At the ML-DFT (r2SCAN) level, orthorhombic CaBiMg4Pt2 intermetallic (space group Amm2, #38) shows a highest plasma frequency ωp in any direction of 4.4 eV.
At the ML-DFT (r2SCAN) level, tetragonal Mg3Zn3InSn intermetallic (space group I4/mmm, #139) shows a highest plasma frequency ωp in any direction of 7.8 eV.
At the ML-DFT (r2SCAN) level, monoclinic Sr2Mg2Ga intermetallic (space group C2/c, #15) shows a highest plasma frequency ωp in any direction of 2.9 eV.
According to ML-DFT (r2SCAN), Y4Mg3Ti6W2N4 (space group P63/mmc) has a highest plasma frequency ωp in any direction of 2.3 eV.
At the ML-r2SCAN+rVV10 level, monoclinic Mn2STe3 (space group Pm, #6) shows a highest plasma frequency ωp in any direction of 3.9 eV.
At the ML-DFT (r2SCAN) level, trigonal MgPt2 intermetallic (space group P-3m1, #164) shows a highest plasma frequency ωp in any direction of 7.3 eV.
At the ML-r2SCAN+rVV10 level, monoclinic BiLa6Si2Te3 (space group C2/m, #12) shows a highest plasma frequency ωp in any direction of 2.7 eV.
According to ML-DFT (r2SCAN), tetragonal palladium platinum antimonide (PdPt6Sb) (space group P4/mmm, #123) has a highest plasma frequency ωp in any direction of 4.5 eV.
According to ML-DFT (r2SCAN), tetragonal strontium yttrium palladium telluride (SrYPd5Te2) (space group P4/mmm, #123) has a highest plasma frequency ωp in any direction of 3.4 eV.
According to ML-DFT (r2SCAN), orthorhombic BSiSr2 (space group Amm2, #38) has a highest plasma frequency ωp in any direction of 3.4 eV.
At the ML-DFT (r2SCAN) level, LaZrTaRh2 (space group I-4m2) shows a highest plasma frequency ωp in any direction of 4.2 eV.
According to ML-DFT (r2SCAN), monoclinic La4RhCd2 intermetallic (space group C2/m, #12) has a highest plasma frequency ωp in any direction of 3.0 eV.